Estimates for ideal, clean interfaces

Hf3Te2(001) (I4/mmm) deposited on Si(110) (Fd-3m) / ML-estimated r²SCAN+rVV10 (remark: this method failed a lab check: work of separation) / ideal work of separation: 0.59 J/m²
CoAl(110) on a MgAl2O4(001) (spinel type) substrate / ML-estimated r²SCAN+rVV10 (remark: this method failed a lab check: a work of adhesion's change between two substrates) / ideal work of separation: 0.74 J/m²
Ga(001) (Cmce) deposited on CeO2(111) (Fm-3m) / ML-estimated r²SCAN+rVV10 (remark: this method failed a lab check: work of separation) / ideal work of separation: 1.1 J/m²
CuZn(110) on a Si-terminated RuSi(111) (caesium chloride type) substrate / ML-estimated r²SCAN+rVV10 (remark: this method has passed no lab check, and failed one on pairs that react) / ideal work of separation: 2.63 J/m²